Surrogate-model predictions

Os(10-10) [P6₃/mmc] grown on InP(100) [F-43m] by estimated r²SCAN+rVV10 (remark: this method failed a lab check: work of separation) => work of separation (WoS) 3.47 J m⁻²
WSi₂(001) [I4/mmm] grown on CeO₂(110) [Fm-3m] by estimated r²SCAN+rVV10 (remark: this method failed a lab check: work of separation) => work of separation (WoS) 1.82 J m⁻²
Pm-3m YB6(111) on Fm-3m Au(111) by estimated r²SCAN+rVV10 => work of separation (WoS) 1.97 J m⁻²
Pm-3m K3OI(110) on P-4m2 InGaAs2(100) [zincblende (110)] by estimated r²SCAN+rVV10 => work of separation (WoS) 0.33 J m⁻²
HfS₂(0001) [P-3m1] grown on PtS₂(0001) [P-3m1] by estimated r²SCAN+rVV10 => work of separation (WoS) 0.34 J m⁻²
Pbcn V2C(110) on I4/mmm VNi3(001) by estimated r²SCAN+rVV10 => work of separation (WoS) 4.98 J m⁻²
Pm-3m HoTl(111) on P-3m1 MgO2H2(0001) by estimated r²SCAN+rVV10 (remark: this method failed a lab check: work of separation) => work of separation (WoS) 1 J m⁻²
Ca(110) [Fm-3m] grown on Ga₃PO₇(11-20) [R3m] by estimated r²SCAN+rVV10 (remark: this method failed a lab check: work of separation) => work of separation (WoS) 3.42 J m⁻²